Estimated by a model fitted to DFT

Fm-3m Yb(100) on P-3m1 MgO2H2(0001); estimated r²SCAN+rVV10 (remark: this method failed a lab check: work of separation); work per unit area to separate the interface into two free surfaces: 0.44 J m⁻²
orthorhombic RuAs2 (101)/half-Heusler NbFeSb (110); estimated r²SCAN+rVV10; work per unit area to separate the interface into two free surfaces: 2.76 J m⁻²
Fm-3m Pt(111) on C2/m In2Si2O7(010); estimated r²SCAN+rVV10 (remark: this method failed a lab check: work of separation); work per unit area to separate the interface into two free surfaces: 1.62 J m⁻²
cubic PbTe (110)/post-perovskite CaPtO3 (110); estimated r²SCAN+rVV10; work per unit area to separate the interface into two free surfaces: 1.13 J m⁻²
orthorhombic BaZnOS (010)/tetragonal LaOF (100); estimated r²SCAN+rVV10; work per unit area to separate the interface into two free surfaces: 0.53 J m⁻²
Pm-3n Nb3Sn(110) on Pm-3m TmMg(110); estimated r²SCAN+rVV10; work per unit area to separate the interface into two free surfaces: 3.1 J m⁻²
fcc Pd (111)/hexagonal CaIn2P2 (0001); estimated r²SCAN+rVV10 (remark: this method failed a lab check: work of separation); work per unit area to separate the interface into two free surfaces: 2.98 J m⁻²
orthorhombic BaGeO3 (001)/rhombohedral CuGaO2 (01-12); estimated r²SCAN+rVV10; work per unit area to separate the interface into two free surfaces: 1.13 J m⁻²